Output of a DFT surrogate

[ML-r2SCAN meta-GGA] NaCl (P63mc): highest electromechanical coupling k² in the thickness-shear mode = 17.1 %
[ML-r²SCAN+rVV10 and r²SCAN] Ag2TeSeS2 (Cc, No. 9): highest electromechanical coupling k² in the thickness-shear mode = 24.5 %
[ML-r2SCAN meta-GGA] Ba8Sc4In4Se5S15 (Cmc21): highest electromechanical coupling k² in the thickness-shear mode = 0.5 %
[ML-r2SCAN meta-GGA] MgAs4 (P41212, No. 92): highest electromechanical coupling k² in the thickness-shear mode = 0.1 %
[ML-r2SCAN meta-GGA] Mg5SeS4 (P3m1): highest electromechanical coupling k² in the thickness-shear mode = 8.8 %
[ML-r²SCAN+U and HSE06] NiNb2O6 (P321): highest electromechanical coupling k² in the thickness-shear mode = 1.0 %
[ML-r2SCAN meta-GGA] NbLaO4 (Cmc21, No. 36): highest electromechanical coupling k² in the thickness-shear mode = 23.5 %
[ML-r2SCAN meta-GGA] Y2ScAuO4 (P-6m2): highest electromechanical coupling k² in the thickness-shear mode = 0.3 %
[ML-r2SCAN meta-GGA] RaPdTeO6 (P312): highest electromechanical coupling k² in the thickness-shear mode = 2.4 %
[ML-r2SCAN meta-GGA] langasite-type NbGa3Ba3Si2O14: highest electromechanical coupling k² in the thickness-shear mode = 4.6 %
[ML-r2SCAN meta-GGA] Sr5NaGeSe5 (Cm, No. 8): highest electromechanical coupling k² in the thickness-shear mode = 1.7 %
[ML-r²SCAN+rVV10 and r²SCAN] CdSe (P1, No. 1): highest electromechanical coupling k² in the thickness-shear mode = 4.3 %
[ML-r2SCAN meta-GGA] Sr3Ge2O7 (Fmm2, No. 42): highest electromechanical coupling k² in the thickness-shear mode = 1.7 %
[ML-r2SCAN meta-GGA] sodalite (Al3Na4Si3O12Cl): highest electromechanical coupling k² in the thickness-shear mode = 2.8 %
[ML-r²SCAN+U and HSE06] Zr7SnMo8O32 (I-4): highest electromechanical coupling k² in the thickness-shear mode = 1.2 %
[ML-r²SCAN and HSE06] La3GdO6 (C2, No. 5): highest electromechanical coupling k² in the thickness-shear mode = 0.0 %